Learned estimates of DFT results for materials that may not exist (not calculations):

(101) GeSnO surface in P4/nmm
functional: ML-r2SCAN+rVV10
electron work function: 4.37 eV

Ta4WTe10 in R3m
functional: ML-HSE
predicted electronic band gap: 0.00 eV

melt-quenched amorphous tantalum lutetium aluminum oxide (Ta0.62Lu0.27Al0.11O2.12)
functional: ML-r2SCAN with HSE06's shift
remark: a learned potential made the glass; this method failed a lab check
predicted optical gap E_opt from Tauc extrapolation: 4.84 eV

P63/mmc MoTe2(0001) on P-6m2 GaSe(0001), fit 2
functional: ML-r2SCAN+rVV10
remark: this method failed a lab check
ideal work of separation: 0.27 J/m²

SnGa4CaPo8 in R3m
functional: ML-r2SCAN+rVV10
free-carrier plasma frequency: 1.25 eV

orthorhombic CuSbS2(001) with a hexagonal Zr5Si3(10-11) overlayer
functional: ML-r2SCAN+rVV10 with HSE06 band edges
remark: this method failed a lab check
electron barrier height: 0.69 eV

R-3 CaPtF6(01-12) on P6/mmm YCo5(10-10), fit 2
functional: ML-r2SCAN+rVV10
remark: this method failed a lab check
ideal work of separation: 4.17 J/m²

S4Fe6RuAl in P-3m1
functional: ML-r²SCAN
shear modulus G: 36.1 GPa

AlP0.4375As0.5625/Al0.3125Ga0.6875As0.4375P0.5625 interface on a (110) GaAs substrate
functional: ML-HSE06+SOC
remark: this method failed a lab check
VBM of AlAs0.5625P0.4375 relative to Al0.3125Ga0.6875As0.4375P0.5625: -0.37 eV

oxalic acid in Pbcm
functional: ML-r2SCAN+rVV10
predicted electronic band gap: 3.48 eV

(11-20) PrLi3S3 surface in R-3
functional: ML-r²SCAN
surface energy γ: 0.57 J/m²

Ir3Zr in Pm-3m
functional: ML-r²SCAN
free-carrier plasma frequency: 6.20 eV

(10-10) Ti2SiC surface in P63/mmc
functional: ML-RPBE
energy of adsorption of N2 (GGA-RPBE): -0.98 eV

orthorhombic BiInO3(010) grown on orthorhombic LaGaO3(001)
functional: ML-r2SCAN+rVV10 with HSE06 band edges
VBM of BiInO3 relative to LaGaO3: 0.69 eV

(0001) PdAl2Er surface in P63/mmc
functional: ML-r²SCAN
surface energy γ: 1.63 J/m²

NiZr3 in P63/mmc
functional: ML-r²SCAN
predicted electronic band gap: 0.00 eV

tetragonal HgCdTe2(100) [zincblende (110)] grown on cubic AlSb(111)B, lattice match 2
functional: ML-r2SCAN+rVV10
remark: this method failed a lab check
ideal work of separation: 0.80 J/m²

CoPbSe3 in Pnma
functional: ML-vdW-DF-cx
E_form: -0.34 eV/atom

cubic BeS(110) grown on cubic CeO2(110)
functional: ML-r2SCAN+rVV10
remark: this method failed a lab check
ideal work of separation: 1.39 J/m²

Au2Ag3Cd2Gd3 in P4/mmm
functional: ML-r²SCAN
compression modulus: 78 GPa

BaGe2As2 in P42mc, O_As defect, Δμ at the growth limit of lowest defect ΔHf
functional: ML-r2SCAN+rVV10 with HSE06 band edges
remark: further charges may be stable
E_form (EF at midgap): 1.93 eV

MgY2NSe2F in P21/m
functional: ML-r²SCAN
electronic dielectric permittivity εel (r2SCAN meta-GGA): 5.58

melt-quenched amorphous Se-Ge-In (26 at.% Ge and 10 at.% In, balance Se)
functional: an ML model of a learned potential
mass density: 4.34 g/cm^3

(010) potassium tetraselenoantimonate surface in Cmc21
functional: ML-r2SCAN+rVV10
ionization potential: 4.33 eV

Sn5Cd5Mg2 in C2/m
functional: ML-r²SCAN
bulk resistivity at room temperature: 26.6 μΩ·cm

(110) Mg2SiS4 surface in I-4
functional: ML-r²SCAN
ionization potential: 6.54 eV

(311) Cr17Ti15 surface in Fm-3m
functional: ML-r²SCAN
surface energy γ: 2.11 J/m²

C6H12Cl6N8O2V6 in P-1
functional: ML-r2SCAN+rVV10
E_form: -0.75 eV/atom

Fm-3m Ca(100) on Cmcm AgCuS(100)
functional: ML-r2SCAN+rVV10 with HSE06 band edges
remark: this method failed a lab check
electron barrier height: 0.24 eV

amorphous Zr65B15Mo20
functional: ML-r²SCAN
remark: a learned potential made the glass; the modulus is about 15% above a fully relaxed glass's
Young's modulus: 91 GPa

melt-quenched amorphous titanium hafnium silicon bismuth oxide (Ti0.41Hf0.28Si0.22Bi0.09O1.955)
functional: ML-r2SCAN+rVV10
remark: a learned potential made the glass
mass density: 5.60 g/cm^3

Sn8Os4Ru6Rh3 in Pmma, (111) surface
functional: ML-r²SCAN
electron work function: 4.59 eV